ML-r2SCAN gives BBr2KO3Zn2 (space group R32) (at a temperature of 300 K) a median group velocity vg of the heat carriers of 1.8 km s⁻¹.

ML-r2SCAN gives Sc3AuAl3In2 (space group P-62m) a D(EF) with spin-orbit interaction of 0.49 per eV per atom.

ML-r2SCAN predicts that Nb14MoIn (space group P4/mmm) has a luminous transmittance of a 10 nm thick film of 20 %.

ML-r2SCAN+rVV10 predicts that AgAs4Ni3Zr2 (space group C2/m) has a cohesive energy Ec of 4.8 eV per atom.

ML-r2SCAN+rVV10 shifted to the HSE06 gap gives ordered Ba0.5Ca0.5Te (space group P4/mmm) a n at 589 nm of 2.6.

ML-r2SCAN predicts that KZnBa3F9 (space group P-6c2) has an estimated derivative of the smallest direct gap with respect to ln V of -2.7 eV.

ML-r2SCAN gives Ru3VZr2 (space group P4/mmm) a root-mean-square Fermi velocity of 4.0 ×10⁵ m/s.

ML-r2SCAN predicts that H4Hf3O10Sr3W (space group P4/n) has a phonon free energy at 200 K of 80 meV/atom.

ML-r2SCAN+rVV10 gives AsPtSr (space group P-6m2) an elastic stiffness C13 of 37 GPa.

ML-r2SCAN gives Nb3Ni2PtSi (space group P-3m1) a root-mean-square Fermi velocity of 2.2 ×10⁵ m/s.

ML-r2SCAN gives Bi2GePd8 (space group Pmm2) a lowest bare plasma energy over all polarisations of 3.1 eV.

ML-r2SCAN predicts that La9NaSe14 (space group P2_1/c) has a non-SOC r2SCAN band gap of 1.4 eV.

ML-r2SCAN gives Bi2GeS6Sr (space group R3) an estimated derivative of the smallest direct gap with respect to ln V of 0.2 eV.

ML-r2SCAN gives Al2Mg2PdSn3Zr (space group P-62m) an elastic stiffness C13 of 57 GPa.

ML-r2SCAN+rVV10 gives CuAu (101) on top of Na2O (111) (remark: this method failed a lab check) a Young–Dupré contact angle of 124 deg.

ML-r2SCAN + SOC predicts that C16H15NO3 (space group P-1) has a valence-band spin-splitting strength αv of 0.000 eV Å.

ML-r2SCAN predicts that Ag4HfIn3 (space group Fdd2) has a DOS at EF of 0.33 per eV per atom.

ML-r2SCAN+rVV10 gives Sr3PN (space group Pm-3m) an E of 106 GPa.

ML-r2SCAN gives Mn2Rh3Ga (space group P-3m1) a mass-specific isochoric heat capacity at 298 K of 0.29 J g⁻¹ K⁻¹.

ML-r2SCAN gives PtTcO4 (space group I41md) a zero-point vibrational energy (ZPVE) of 75 meV/atom.

ML-r2SCAN+rVV10 predicts that a hexagonal Zr5Si3 (10-10)/hexagonal LaZn5 (11-21) junction has a work function of Zr5Si3 minus that of LaZn5 of -0.4 eV.

ML-r2SCAN+rVV10 with HSE06 band edges gives cubic Ge (110) on top of Pd2ZrTiO6 (110) (I4mm) [perovskite (100)], fit 3 a conduction-band offset (Ge minus Pd2ZrTiO6) of 0.0 eV.

ML-r2SCAN predicts that Y2ScAlS6 (space group P21/c) has a phonon free energy at 50 K of 40 meV/atom.

ML-r2SCAN+rVV10 gives ordered Rb0.25Na0.5Li0.25Br (space group Cmcm) an E_coh with spin-orbit coupling of 3.1 eV per atom.

ML-r2SCAN gives lithium superoxide (space group Pbca) a zero-point vibrational energy (ZPVE) of 66 meV/atom.

ML-r2SCAN predicts that Al4Fe3LaO12 (space group P2/m) has a phonon free energy at 200 K of 70 meV/atom.

ML-r2SCAN with HSE06 band edges predicts that H at an interstitial site in FSTb (space group P4/nmm) (remark: further charges may be stable; 4f levels left out) has an Ec − ε(+/0) of 0.0 eV.

ML-r2SCAN predicts that SbTeV6 (space group Pm-3) has a mass density of 7.7 g cm⁻³.

ML-r2SCAN+U predicts that BaMnO6Sb (space group P312) has a ħω_p (max) of 0.6 eV.

ML-r2SCAN predicts that Te3V (space group P2_1) has an interconnect figure of merit ρλ of 72 ×10⁻¹⁶ Ω m².

ML-r2SCAN+U predicts that barium manganese fluoride (space group I4/mcm) has an estimated Eg^dir of 4.0 eV.

ML-r2SCAN gives Si3Ag2Sn5BiP6 (space group Pmmm) an interconnect figure of merit ρλ of 32 ×10⁻¹⁶ Ω m².